# Predictions of a model fitted to DFT for possibly hypothetical materials (not first-principles results)

Calculations on BiIO₂Sr [Cmcm] (temp. 300 K) with ML-r2SCAN yield a 50% thermal conductivity accumulation frequency of 48.0 cm-1.

With ML-r2SCAN+rVV10, we obtain for CsYMgSe3 [Cmcm] (at 300 K) a 50% thermal conductivity accumulation frequency of 48.2 cm-1.

With ML-r2SCAN, we obtain for PbHf3O8 [P-1] (at 300 K) a 50% thermal conductivity accumulation frequency of 52.6 cm-1.

Calculations on Bi₂OS₂ [C2/m] (temp. 300 K) with ML-r2SCAN+rVV10 yield a 50% thermal conductivity accumulation frequency of 37.7 cm-1.